Values estimated by a neural network for materials that may not exist (not simulated directly)

Task: estimate the ML model of a learned potential result for amorphous Ge29Te45Se26.
Answer: density 4.85 g/cm³

Q: What does ML-DFT (r2SCAN) give for the (101) facet of ZnAg intermetallic (space group P4/mmm, no. 123)?
A: The energy of oxygen adsorption with the regularized-restored SCAN (r²SCAN) functional is 0.61 eV.

Task: estimate the ML-hybrid DFT (HSE06) result for the point defect As_Ge in TiPtGe (titanium platinum germanide) (space group F-43m, no. 216) (remark: further charges may be stable).
Answer: transition level ε(+/0) measured from the VBM 1.52 eV

Task: estimate the ML-DFT (r2SCAN) result for Al-C glass (22 at.% C, balance Al, ρ = 2.384 g/cm³) (remark: a learned potential made the glass).
Answer: static dielectric constant 16.6

Task: estimate the ML-DFT (r2SCAN) result for BaHf4N6 (barium hafnium nitride) (space group C2/m, no. 12) (remark: without LO-TO splitting).
Answer: maximum zone-center phonon frequency (no LO-TO splitting) 743 cm⁻¹

Task: estimate the ML-r²SCAN+U result for Br5 In1 Rb2 U1 (space group I4mm, no. 107).
Answer: estimated band-gap energy 1.48 eV

Task: estimate the ML-hybrid DFT (HSE06) result for Cd4 Cu1 Hg4 Mn1 Se10 (space group Cmcm, no. 63).
Answer: estimated band-gap energy 0.00 eV

Task: estimate the ML-r²SCAN+U result for yttrium chromium borate (space group R32, no. 155).
Answer: mh 4.7 m_e

Q: What does ML-DFT (r2SCAN) give for the (111) surface of LiCeZr2N4 (space group Cmcm)?
A: The workfunction is 2.46 eV.

Task: estimate the ML-r²SCAN+rVV10 result for the (201) facet of Ni3Co7 intermetallic (space group C2/m, no. 12).
Answer: workfunction 4.74 eV

Q: What does an ML model of the study of a defect (r²SCAN, against HSE06's band edges) give for the point defect Cl_O in As1 Mo2 O9 Sr1 (space group P212121, no. 19) (remark: further charges may be stable)?
A: The E_f(defect) at EF = (EV + EC)/2 for the most favorable chemical potentials is 1.60 eV.

Q: What does ML-r²SCAN+rVV10 give for Y14.8W11Ta6.4O61N6.8 glass (remark: a learned potential made the glass)?
A: The density is 6.49 g/cm³.

Task: estimate the ML-DFT (r2SCAN) result for the (021) surface of Ni5Sn (space group Cc).
Answer: γ_surf 1.76 J m-2

Task: estimate the ML-r²SCAN+U result for NaBaFeF6 (sodium barium iron fluoride) (space group P21/c, no. 14) (remark: without LO-TO splitting).
Answer: maximum zone-center phonon frequency (no LO-TO splitting) 551 cm⁻¹

Task: estimate the ML-r²SCAN+rVV10 result for the neutral point defect V_Ag in Ag5 Cd4 In10 Li4 Ni1 S24 (space group P1, no. 1) (Ag-rich growth conditions).
Answer: formation energy 0.97 eV

Q: What does ML-r²SCAN+U give for Cs1 Li1 Ni1 O4 Pd1 (space group P2, no. 3)?
A: The mh is 4.5 m_e.

Q: What does ML-DFT (r2SCAN) give for Y-Si-O glass (cation ratio Y:Si = 55:45) (remark: a learned potential made the glass)?
A: The estimated energy gap including band tails is 4.59 eV.

Task: estimate the ML-HSE06 + spin-orbit coupling result for the ZnxCd1−xSe (x = 0.4375)/CdS1−xTex (x = 0.3125) heterojunction, (001) orientation, at the in-plane lattice constant of InP (remark: this method failed a lab check).
Answer: CBO (CdS0.6875Te0.3125 − Zn0.4375Cd0.5625Se) -0.12 eV

Q: What does an ML model of a dielectric-dependent hybrid + spin-orbit coupling give for Ba0.5Ca0.5Zr0.75Sn0.25O3/YInO3 on Ba0.5Pb0.5TiO3(001) (remark: this method failed a lab check)?
A: The VBO (Ba0.5Ca0.5Zr0.75Sn0.25O3 − YInO3) is -0.75 eV.

Q: What does ML-DFT (r2SCAN) give for the (10-11) surface of NiSi26N27 (space group F-43m)?
A: The γ_surf is 2.51 J m-2.

Task: estimate the ML-DFT (r2SCAN) result for Zn3RhMg2Al3 intermetallic (space group P-62m, no. 189).
Answer: E_form -0.26 eV atom⁻¹

Task: estimate the ML-hybrid DFT (HSE06) result for the point defect Vac_S in Cs3 O3 S1 V1 (space group Cmce, no. 64) (remark: further charges may be stable).
Answer: transition level ε(+/0) measured from the VBM 2.74 eV

Q: What does ML-DFT (r2SCAN) give for the (100) surface of Al2WO6 (space group P42/mnm) (from the bulk band edges)?
A: The ionisation energy is 8.40 eV.

Q: What does ML-DFT (r2SCAN) give for the (11-1) facet of TbPt2B2 (terbium platinum boride) (space group C2/c, no. 15)?
A: The γ_surf is 1.50 J m-2.